Rough figures, taken from calculations and perturbed at random

We ran approximate HSE06 on the Ti_Hf-Y_Hf pair in monoclinic HfO2 and found that its -1/-2 level below the conduction band minimum is 1.83 eV. When F on the O site paired with a Ga_Hf substitution in HfZrO4 (Pc) (an ordered alloy) is calculated with approximate HSE06 (remark: the host may rearrange around Ga_Hf(+1)), the equilibrium binding energy at the host's own trapped hole's level is 0.05 eV.